Machine-learning estimates, not calculations

According to ML-predicted HSE06, S on O's site next to interstitial C in monoclinic HfO2 (space group P21/c) (remark: shallow levels aren't counted) has a transition level below conduction band (0/-2) of 1.92 eV.
According to estimated HSE06, the Na–W complex (Na_{i}–W_{Zr}) in monoclinic ZrO2 (space group P21/c) has a binding energy (positive if they attract) (W_Zr(+1) + Na_i(+1) → W_Zr–Na_i(+2)) of 0 eV.
According to surrogate HSE06, Mg on Si's site next to interstitial Cu in α-quartz SiO2 (space group P3221) (remark: shallow levels aren't counted) has a transition level below conduction band (+2/+1) of 7.41 eV.
According to ML-predicted HSE06, the Nb–C complex (Nb_{Sn}–C_{O}) in rutile SnO2 (remark: shallow levels aren't counted) has a transition level below conduction band (+7/+5) of 1.94 eV.
At the estimated HSE06 level, Sc-site Na complexed with Sc-site Nb in cubic scandium sesquioxide (remark: shallow levels aren't counted) shows a transition level above valence band (+2/0) of 0.6 eV.
At the surrogate HSE06 level, P on Hf's site next to Sc on Hf's site in HfZrO4 (space group Pc) (an ordered alloy) shows a binding energy (positive if they attract) (P_Hf(+1) + Sc_Hf(-1) → P_Hf–Sc_Hf(0)) of 0.33 eV.
According to ML-predicted HSE06, the Ni–Mg complex (Ni_{i}–Mg_{Ge}) in diamond-cubic Ge (space group Fd-3m) (remark: shallow levels aren't counted) has a transition level above valence band (-1/-2) of 0.54 eV.
At the surrogate HSE06 level, the Co–C complex (Co_{i}–C_{B}) in c-BN shows a binding energy (positive if they attract) (Fermi level at the valence band's top) of -1.4 eV.
At the ML-HSE06 level, the Ti–Be complex (Ti_{Si}–Be_{Si}) in beta-Si3N4 shows a binding energy (positive if they attract) (Be_Si(-2) + Ti_Si(0) → Be_Si–Ti_Si(-2)) of 0.31 eV.
According to surrogate HSE06, migration of the Ru interstitial in 3C-SiC (charge state 0) has a migration barrier of 2.22 eV.
According to surrogate HSE06, the Cr–Mo complex (Cr_{i}–Mo_{W}) in 2H-WSe2 (remark: shallow levels aren't counted) has a transition level above valence band (+1/0) of 1.3 eV.
At the ML-HSE06 level, Be on In's site next to interstitial N in bixbyite In2O3 (space group Ia-3) shows a binding energy (positive if they attract) (Be_In(0) + N_i(+2) → Be_In–N_i(+2)) of 2.28 eV.
According to surrogate HSE06, the Cu–Ti complex (Cu_{i}–Ti_{Al}) in corundum (Al2O3) has a binding energy (positive if they attract) (Fermi level at the conduction band's bottom) of 0.59 eV.
At the ML-HSE06 level, the O–Fe complex (O_{N}–Fe_{Al}) in w-AlN shows a binding energy (positive if they attract) (between neutral defects) of 3.11 eV.
At the ML-estimated r2SCAN level, Se migration by the vacancy mechanism in GaN (space group P63mc) (wurtzite, on N's site, paired with a vacancy of N, charge +2) shows a migration barrier of 4.29 eV.
At the ML-estimated HSE06 level, the Sb–vacancy pair moving on the Ca sublattice in fluorite-type CaF2 (charge state +1) shows a migration barrier of 2.79 eV.